Within ML-r2SCANh, Hf2ON2 (P1) is found to have a static k value of 22.9.
Within ML-DFT-HSE06, Mn2BeTe2I2 (C2) is found to have a predicted band gap E_g of 2.81 eV.
R-3m PdCoO2(0001) on Pnma CsPbBr3(010) was studied in ML-r2SCAN+rVV10 (remark: this method failed a lab check), where its work of separation W_sep equals 1.73 J m⁻².
Ba2Ta2O7 (Cmc2_1) was studied in ML-DFT-r2SCAN, where its static k value equals 51.4.
a SiGe3 channel with an amorphous Si0.8Nb0.2Te2.1 dielectric was studied in ML-r2SCAN with hybrid band edges (remark: a learned potential made the glass; this method failed a lab check), where its conduction band discontinuity ΔE_c (positive if higher in the insulator) equals 1.25 eV.
Within ML-DFT-HSE06, Ni15Zr4O24 (P-3m1) is found to have a predicted band gap E_g of 2.92 eV.
Within ML-HSE06 + spin-orbit coupling, the InxGa1−xSb (x = 0.0625)/In0.1875Al0.75Ga0.0625As0.875Sb0.125 heterojunction, pseudomorphic on GaSb(001) (remark: this method failed a lab check) is found to have a conduction band discontinuity ΔE_c (positive if higher in the second layer) of 0.03 eV.
amorphous Al7Ga61Ge21Se11 was studied in ML-DFT-HSE06 (remark: a learned potential made the glass), where its predicted E_g (without band tails) equals 1.86 eV.
Y9Al2InNi2 (P2_1) was studied in ML-DFT-r2SCAN, where its mean linear CTE at 300 K equals 10.9 ppm/°C.
Within ML-DFT-r2SCAN, amorphous Sb53La47 oxide (remark: a learned potential made the glass) is found to have an energy of formation (E_form) of -2.60 eV atom⁻¹.
Within ML-r2SCAN+rVV10 with HSE06 band edges, a film of trigonal HfS2(0001) on tetragonal BaTiO3(210) is found to have a valence band discontinuity ΔE_v (positive if higher in the film) of -0.25 eV.
Within ML-HSE06 on a learned potential's paths, Ba migration by the vacancy mechanism in Ba2GeMoO6 (P1) (charge: 2, path: the easiest) is found to have a migration energy of 2.44 eV.
Within ML-DFT-r2SCAN, a NbRe/amorphous SiO2 gate stack (remark: a learned potential made the glass) is found to have an unrelaxed work of separation of 2.13 J m⁻².
cubic HfN(100) on top of cubic SrF2(111) was studied in ML-r2SCAN+rVV10 with HSE06 band edges (remark: this method failed a lab check), where its n-type SBH equals 1.04 eV.
Within ML-r2SCAN+rVV10 with HSE06 band edges, monolayer ZrNCl on Ti2CCl2 (remark: this method failed a lab check) is found to have an n-type SBH of 0.27 eV.
La4Dy2SbO12 (R-3) was studied in ML-DFT-r2SCAN, where its G equals 59 GPa.